C16H12Cl3VBi2O2 (P-1)
functional: ML-r2SCAN+rVV10
estimated E_gap: 1.53 eV

LiCdAsO4 (Pnma)
functional: ML-r2SCAN+U
estimated E_gap: 3.12 eV

SrPd2Si2 (I4/mmm)
functional: ML-r2SCAN meta-GGA
estimated E_gap: 0.00 eV

SrLaO2(O2) (Cm, monoclinic)
functional: ML-r2SCAN meta-GGA
estimated E_gap: 0.20 eV

ScAg3GaBi3 (P4/nmm, tetragonal)
functional: ML-r2SCAN+rVV10
estimated E_gap: 0.00 eV

Cs3I2Cl (P-3m1)
functional: ML-r2SCAN+rVV10
estimated E_gap: 4.50 eV

NaCa4LaMg2S8 (C2/m, monoclinic)
functional: ML-r2SCAN meta-GGA
estimated E_gap: 2.68 eV

ZrAlZnCu2Pd3 (P4/nmm, tetragonal)
functional: ML-r2SCAN meta-GGA
estimated E_gap: 0.00 eV